Output of a DFT surrogate for known or invented materials (not simulated directly):

Formula	Symmetry	Theory	Lowest plasmon [eV]
BaCu2Fe3	Cmcm	ML-r2SCAN	10.2
ZnIr2Ta2	P2/c	ML-r2SCAN	15.9
Al4PdSc	Cmcm	ML-r2SCAN	15.6
Mo14VNb	P-1	ML-r2SCAN	11.0
Sr3PdZn	P21/m	ML-r2SCAN	7.2
Tc2Sc3Er2N6	I-4m2	ML-r2SCAN	13.6
Cu2Sb2Pd9Pt5	Pn-3m	ML-r2SCAN	22.1
Ru2Fe2GaNbMgLa	P2_1/m	ML-r2SCAN	14.7
SnGe7Bi12	P4/mmm	ML-r2SCAN	14.0
In2Mg2Sr6Sb	I4/mmm	ML-r2SCAN	9.8
W2Fe9Al20Hf3Ca	Fm-3m	ML-r2SCAN	18.1
HfSc2C2	P-3m1	ML-r2SCAN	15.0
InMg4Ge15	P4/mmm	ML-r2SCAN	15.8
ZnPd2Gd3	P4/mmm	ML-r2SCAN	12.0
IrTa2B2	P4/mbm	ML-r2SCAN	22.7
Pt4PdLi5	P4/mmm	ML-r2SCAN	16.1